Surrogate-model predictions

[ML-r2SCAN+rVV10] orthorhombic RuSb2 (010) covered by cubic Ag2O (110): interfacial work of separation = 1.4 J/m2
[ML-r2SCAN+rVV10] P-421c Pd4S(100) on Pm-3m TbMg(110): interfacial work of separation = 3.8 J/m2
[ML-r2SCAN+rVV10] Fm-3m Pt(111) on Fm-3m CoSi2(110): interfacial work of separation = 4.6 J/m2
[ML-r2SCAN+rVV10] trigonal ThCu2P2 (10-11) covered by marcasite-type CuSe2 (001) (remark: this method failed a lab check: work of separation): interfacial work of separation = 1.1 J/m2
[ML-r2SCAN+rVV10] trigonal SnS2 (0001) covered by cubic PbSe (110): interfacial work of separation = 0.3 J/m2
[ML-r2SCAN+rVV10] Im-3m Mo(100) on Fm-3m Pb(111): interfacial work of separation = 2.7 J/m2
[ML-r2SCAN+rVV10] film of Mg (0001) on Ti-ended PbTiO3 (100) (remark: this method failed a lab check: a work of adhesion's change between two substrates): interfacial work of separation = 1.4 J/m2
[ML-r2SCAN+rVV10] tetragonal KInTe2 (110) covered by tetragonal Si3Ge (210) [diamond structure (310)]: interfacial work of separation = 1.1 J/m2